Estimated by a model fitted to DFT

formula	functional	remark	work of separation [J m⁻²]
tetragonal YSi2(001) deposited on cubic LaAlO3(110)	surrogate r2SCAN+rVV10	this method failed a lab check: work of separation	1.2